Estimates, from a fitted model

For each compound: ML-estimated static dielectric constant; ML-estimated shear modulus [gigapascals]; ML-estimated high-frequency dielectric constant; ML-estimated Young modulus [GPa]; ML-estimated band gap [electronvolts]
Tm2CrSbO7 = 16.2 90 4.04 229 2.9
SrCaAl4O8 = 9.8 54 2.77 136 6.6
LaLuS3 = 20.6 35 6.7 87 2.3
BaSi(GeO3)3 = 8.5 51 2.91 135 5.5
Be0.7Mg0.3O = 8.4 130 2.91 306 9.0
AlCrO3 = 12.6 140 4.25 351 3.7
BaSmGeO4(OH) = 13.5 46 3.54 117 4.9
K3PW3O13 = 14.3 26 3.39 69 3.4
Zr0.67Al0.33O2 = 19.1 100 4.21 266 5.4
Sr2LuNbO6 = 28.0 79 4.20 200 3.9
CsNi4BP2O11 = 7.0 51 3.02 130 4.0
Ni2.99Sr0.01TeO6 = 10.2 79 4.33 205 2.6
Zr3Ge2(BaO3)5 = 25.9 100 4.34 246 4.8
KBiHCl3O10 = 12.0 12 3.02 29.3 4.8
RbCr4InO14 = 7.8 14 3.81 34.1 2.0
Ni2W3O8 = 11.4 66 5.6 177 1.9
SrSnGe3O9 [P-6c2] = 8.5 42 2.92 113 4.7
NaZnH3 = 9.5 16 3.34 38.6 4.5
Cs2CBr4 [P4/mmm] = 6.0 4.2 2.88 10.8 4.2
Nb2O3 (niobium(III) oxide) = 24.2 90 14.5 230 0.37
AgBiTeWO8 = 31.6 41 5.1 106 2.8
SmTiIO3 = 15.6 34 4.77 87 2.3
TlCSF [Pbcm] = 18.3 7.7 4.45 19.6 3.0
Y3CF10 = 8.5 30 2.24 78 7.3
NdGe0.1Sn0.9SbO6 = 13.1 64 3.63 169 4.1
Ba2PrTaO6 = 40.3 56 4.36 146 4.3
CeScS2O = 22.1 44 6.1 116 1.8
Sc2SnCO7 = 13.6 60 3.53 162 5.0
HoSiIO6 = 12.8 48 3.68 128 4.5
CaNb2F12 = 6.0 17 2.21 41.5 6.6
CsP4O3Cl2H4I = 5.9 6.6 3.37 16.7 3.4
Sm0.25Eu0.75CoO2.982 = 21.1 90 7.1 227 1.2